These calculated values have been blurred a little, so none is exact

A complex of Sc replacing a Hf atom and an extra, interstitial Li atom in monoclinic HfO2 [P21/c] was studied in approximate HSE06 (remark: the host may rearrange around Sc_Hf(+1)), where its binding energy at E_F = the host's own trapped hole's level equals -0.21 eV.
A single O interstitial with Ti at a site normally held by Si as its nearest neighbour in 4H-SiC was studied in approximate HSE06, where its binding energy of the +1 complex equals 0.64 eV.
A nearest-neighbor pair of an O interstitial and a H_i interstitial in silicon was studied in approximate HSE06, where its transition level above valence band (+1/-1) equals 0.61 eV.
Within approximate HSE06, the 1NN complex of H at an interstitial site with N occupying one O site in rutile GeO2 [P42/mnm] is found to have a stabilization energy of the pair in N_O(-1) + H_i(+1) → N_O–H_i(0) of 1.75 eV.
Within approximate HSE06, the +1 state of Li on interstitial sites in ZrO2 [P21/c] (monoclinic) is found to have an energy barrier for diffusion (excluding formation) (within the (1 0 0) plane) of 1.15 eV.
Al on Hf's site next to C on O's site in HfZrO4 [Pc] (an ordered alloy) was studied in approximate HSE06, where its transition level above valence band (+3/0) equals 3.49 eV.
A complex of Si at a N site and an O interstitial in β-Si3N4 was studied in approximate HSE06 (remark: Si_N–O_i can rearrange into a lower defect; the host may rearrange around O_i(-2)), where its reaction energy gain for Si_N(-1) + O_i(-2) → Si_N–O_i(-3) equals 0.28 eV.
Within approximate HSE06, the N monovacancy next to substitutional In on the Ga site in wurtzite GaN [P63mc] (remark: at or just beyond a band edge in HSE06) is found to have a transition level above valence band (0/-1) of 2.92 eV.
The 1NN complex of one N atom in place of a host O atom with Be occupying one Ga site in β-Ga2O3 was studied in approximate HSE06 (remark: Be_Ga–N_O(+6) has rearranged away from the named sites; the host may rearrange around Be_Ga–N_O(+6); Be_Ga–N_O(+6) may not be converged; Be_Ga–N_O(+4) has rearranged away from the named sites; Be_Ga–N_O(+4) may not be converged; the host may rearrange around Be_Ga–N_O(+4)), where its +6/+4 charge-state transition energy above the VBM equals 0.63 eV.
Within approximate HSE06, a single Zr atom replacing La and a single Sr atom replacing La on neighbouring sites in hexagonal La2O3 (remark: the host may rearrange around Sr_La–Zr_La(-1)) is found to have a E_C − ε(0/-1) of 0.36 eV.
A nearest-neighbor pair of a W atom occupying an In site and N in place of one O atom in InGaZnO4 [P2/m] (an ordered alloy) was studied in approximate HSE06, where its (+2/+1) level measured from the valence band maximum equals 2.85 eV.
Within approximate r2SCAN, the 0 state of Co on interstitial sites in C (diamond-cubic, unpaired electrons: 1) is found to have a migration barrier (in all three dimensions) of 0.74 eV.
A nearest-neighbor pair of interstitial hydrogen and tungsten replacing an indium atom in bixbyite In2O3 [Ia-3] was studied in approximate HSE06 (remark: at or just beyond a band edge in HSE06), where its ε(+3/+1) referenced to the valence band edge equals 2.51 eV.